Neural-network predictions (not simulated directly):

Calculations on BaIn₄Se₇ in Pc with ML-r2SCAN+rVV10 yield a valence-band hole effective mass of 1.45 m_e.

With ML-r2SCAN+rVV10, averaged at 300 K, we obtain for cesium tetrachloromercurate in Fd3̄m an average effective mass of holes of 1.88 m_e.

With ML-r2SCAN+rVV10, we obtain for La₇YB₂₄O₄₈ in C2/m a valence-band hole effective mass of 7.1 m_e.

Calculations on Ba2CdO2Br2 in C2/m with ML-r2SCAN+rVV10 yield a valence-band hole effective mass of 4.0 m_e.

With ML-r2SCAN, we obtain for TbBi₂O₄I in P4/mmm a valence-band hole effective mass of 0.74 m_e.

Calculations on C₆H₃KN₂O₄ in Cc with ML-r2SCAN+rVV10 yield a valence-band hole effective mass of 11.9 m_e.

Calculations on NH₄TlGe₂Cl₆ in P2₁ with ML-r2SCAN+rVV10 yield a valence-band hole effective mass of 1.05 m_e.

With ML-r2SCAN, we obtain for LiCaH₆Rh in P6₃mc a valence-band hole effective mass of 3.6 m_e.

With ML-r2SCAN, we obtain for Ca₂GdSbO₆ in R3̄ a valence-band hole effective mass of 2.19 m_e.

With ML-r2SCAN, we obtain for C₁₃H₁₂N₄O in P1̄ a valence-band hole effective mass of 8.8 m_e.

With ML-r2SCAN, we obtain for RbKPt in Pnma a valence-band hole effective mass of 6.3 m_e.

With ML-r2SCAN, we obtain for Sr₅GdScH₂O₁₀ in P3̄m1 a valence-band hole effective mass of 4.5 m_e.

With ML-r2SCAN+U+rVV10, we obtain for Cs₃Cu₂F₇ in Cmmm a valence-band hole effective mass of 3.05 m_e.

Calculations on Sr₇Lu₂V₂Bi₂O₁₈ in P1̄ with ML-r2SCAN yield a valence-band hole effective mass of 1.57 m_e.

Calculations on Ba2MgAlN3 in C2/c with ML-r2SCAN yield a valence-band hole effective mass of 1.92 m_e.

Calculations on PaNbMoO6 in P-31c with ML-r2SCAN+U yield a valence-band hole effective mass of 2.28 m_e.

Calculations on FrHgI₃ in P3₁21 with ML-r2SCAN+rVV10 yield a valence-band hole effective mass of 1.06 m_e.

Calculations on Rb₂Pa₂O₅F₂ in I4/mmm with ML-r2SCAN yield a valence-band hole effective mass of 1.41 m_e.

Calculations on AcMg₂ReSnO₉ in C2 with ML-r2SCAN yield a valence-band hole effective mass of 4.3 m_e.

With ML-r2SCAN+rVV10, we obtain for K₅TiBi₂Te₄Au₅ in I222 a valence-band hole effective mass of 0.75 m_e.

With ML-r2SCAN, we obtain for SrCaMnGeO₆ in Pc a valence-band hole effective mass of 2.27 m_e.

With ML-r2SCAN+rVV10, we obtain for FrAlSe₂ in C2/c a valence-band hole effective mass of 1.92 m_e.

With ML-r2SCAN, we obtain for RbNa₂BiF₆ in R3 a valence-band hole effective mass of 16.7 m_e.

Calculations on Fr₂Na₉Fe₃H₂₃ in P4₂/mnm with ML-r2SCAN yield a valence-band hole effective mass of 31.6 m_e.

With ML-r2SCAN+rVV10, we obtain for cesium uranyl chloride in C2/m a valence-band hole effective mass of 5.7 m_e.

With ML-r2SCAN, we obtain for Li₃Y(BO₃)₂ in Pnnm a valence-band hole effective mass of 2.66 m_e.

With ML-r2SCAN, we obtain for FrCs₇Ac₁₂Ag₄F₄₈ in P2₁/c a valence-band hole effective mass of 31.2 m_e.

With ML-r2SCAN+rVV10, we obtain for Tl₃BiS₃ in R3m a valence-band hole effective mass of 0.69 m_e.

Calculations on LiC3O3N3H3Cl in P63/mmc with ML-r2SCAN yield a valence-band hole effective mass of 5.0 m_e.

With ML-r2SCAN, we obtain for CaHfF₆ in C2/m a valence-band hole effective mass of 5.8 m_e.

Calculations on Pb₂(BF₄)F₃ in R3̄m with ML-r2SCAN+rVV10 yield a valence-band hole effective mass of 2.91 m_e.

With ML-r2SCAN+rVV10, we obtain for Y(OH)₂Br in P2₁/m a valence-band hole effective mass of 1.28 m_e.